{"formula": "In4GeC4", "sg": "P63mc, hexagonal", "xc": "ML-HSE06", "estimated bandgap [eV]": 0.5}